Estimates for ideal, clean interfaces

Compound  Functional  Interfacial work of separation [J m-2]
rhombohedral TlSbTe2(0001)/rhombohedral InSe(0001)  ML-estimated r²SCAN+rVV10  0.2
cubic ZrIr3(111)/rhombohedral As(0001)  ML-estimated r²SCAN+rVV10  2.4